Rough figures, taken from calculations and perturbed at random

Formula & Space group & System & Theory & Remark & Result \\
\hline
4H-SiC & P63mc & 1NN complex of an interstitial O atom with substitutional N on the C site & approximate HSE06 & - & charge-conserving binding energy for N_C(+1) + O_i(-2) → N_C–O_i(-1) 1.9 eV \\
wurtzite GaN & P63mc & complex of In replacing a Ga atom and the N vacancy & approximate HSE06 & - & binding energy evaluated at mid-gap 0.57 eV \\
monoclinic HfO2 & P21/c & Mg on Hf's site next to Ti on Hf's site & approximate HSE06 & Mg_Hf–Ti_Hf(-4) may not be converged & fixed-charge binding energy for Mg_Hf(-2) + Ti_Hf(-2) → Mg_Hf–Ti_Hf(-4) -1.04 eV \\
beta-Ga2O3 & C2/m & substitutional Fe on the Ga sublattice paired with substitutional N on the O sublattice & approximate HSE06 & - & binding energy (Fermi level at mid-gap) 0.07 eV \\